A fitted model's guesses

Mn3Cd [Pm-3n] | ML-r²SCAN (remark: without LO-TO splitting) | top zone-centre optical mode: 241 1/cm
Ba1 O6 Rb1 Ta1 Ti1 [#36] | ML-r2SCAN+U (remark: without LO-TO splitting) | top zone-centre optical mode: 867 1/cm
C1 Ga1 Ta2 [#194] | ML-r²SCAN (remark: without LO-TO splitting) | top zone-centre optical mode: 654 1/cm
Al1 H2 Mo15 O40 V1 [#1] | ML-r2SCAN+U (remark: without LO-TO splitting) | top zone-centre optical mode: 1740 1/cm
As2 O8 Ra3 [#147] | ML-r²SCAN (remark: without LO-TO splitting) | top zone-centre optical mode: 858 1/cm
Hf6Mg2SnSe18 [P212121] | ML-r2SCAN+rVV10 (remark: without LO-TO splitting) | top zone-centre optical mode: 280 1/cm
Na4 O34 Sr3 Ti7 V6 [#115] | ML-r²SCAN (remark: without LO-TO splitting) | top zone-centre optical mode: 986 1/cm
Bi1 K1 P2 S6 [#146] | ML-r²SCAN (remark: without LO-TO splitting) | top zone-centre optical mode: 598 1/cm
Ba4 Nb2 O9 [#176] | ML-r2SCANh (remark: without LO-TO splitting) | top zone-centre optical mode: 805 1/cm
Ir1 O8 Rh1 Sr2 [#65] | ML-r²SCAN (remark: without LO-TO splitting) | top zone-centre optical mode: 772 1/cm
YMgAlSiO6 [Ibca] | ML-r2SCAN+U (remark: without LO-TO splitting) | top zone-centre optical mode: 982 1/cm
KSnBr3 [Pm] | ML-r2SCAN+rVV10 (remark: without LO-TO splitting) | top zone-centre optical mode: 171 1/cm
MgOF [Pnnm] | ML-r2SCAN+U (remark: without LO-TO splitting) | top zone-centre optical mode: 899 1/cm
Cs3K2Cl9 [R-3c] | ML-r2SCAN+rVV10 (remark: without LO-TO splitting) | top zone-centre optical mode: 289 1/cm
Ca3 N2 O12 Ti6 [#147] | ML-r²SCAN (remark: without LO-TO splitting) | top zone-centre optical mode: 858 1/cm
Mg2 O6 Sc1 Ta1 [#225] | ML-r²SCAN (remark: without LO-TO splitting) | top zone-centre optical mode: 826 1/cm
Y2TiO5 [P21/m] | ML-r2SCANh (remark: without LO-TO splitting) | top zone-centre optical mode: 854 1/cm
Cs1 Cu1 K2 S2 [#5] | ML-r2SCAN+rVV10 (remark: without LO-TO splitting) | top zone-centre optical mode: 354 1/cm
Ca1 Cu1 F1 W1 [#129] | ML-r²SCAN (remark: without LO-TO splitting) | top zone-centre optical mode: 325 1/cm
ordered AlTe0.5Se0.5 [#187] | ML-r2SCAN+rVV10 (remark: without LO-TO splitting) | top zone-centre optical mode: 447 1/cm
O16 Sr5 Ti2 Zr4 [#14] | ML-r²SCAN (remark: without LO-TO splitting) | top zone-centre optical mode: 791 1/cm
Mg2Ni8Ge3Se2S11 [P-4m2] | ML-r2SCAN+rVV10 (remark: without LO-TO splitting) | top zone-centre optical mode: 414 1/cm
Ni6S [P-1] | ML-r²SCAN (remark: without LO-TO splitting) | top zone-centre optical mode: 382 1/cm
ordered Cd0.8Mg0.2Se [#160] | ML-r²SCAN (remark: without LO-TO splitting) | top zone-centre optical mode: 291 1/cm
Hf1 Se2 Sr2 Te4 Zr1 [#14] | ML-r2SCANh (remark: without LO-TO splitting) | top zone-centre optical mode: 233 1/cm
Sn3Bi2O9 [P4132] | ML-r2SCAN+rVV10 (remark: without LO-TO splitting) | top zone-centre optical mode: 747 1/cm
Ca1 Ge1 Mg2 O6 [#146] | ML-r2SCAN+U (remark: without LO-TO splitting) | top zone-centre optical mode: 741 1/cm
Ca4 O12 Pd2 Re1 Se1 [#14] | ML-PBEsol+U (remark: without LO-TO splitting) | top zone-centre optical mode: 757 1/cm
Fe2 O7 Rb8 [#14] | ML-r2SCAN+U (remark: without LO-TO splitting) | top zone-centre optical mode: 645 1/cm
As1 Be3 S3 Se2 Te1 [#1] | ML-r2SCAN+rVV10 (remark: without LO-TO splitting) | top zone-centre optical mode: 618 1/cm
Be1 Se2 Zn1 [#8] | ML-r²SCAN (remark: without LO-TO splitting) | top zone-centre optical mode: 511 1/cm
Dy(OH)2Br [P21/m] | ML-r2SCAN+rVV10 (remark: without LO-TO splitting) | top zone-centre optical mode: 3775 1/cm